Neural-network predictions for known or invented materials (not first-principles results):

formula & symmetry & theory & highest zone-centre LO frequency [cm⁻¹] \\
\hline
NiCrVZr$_2$SeO$_{12}$ & P-1 & ML-r2SCAN+U & 930 \\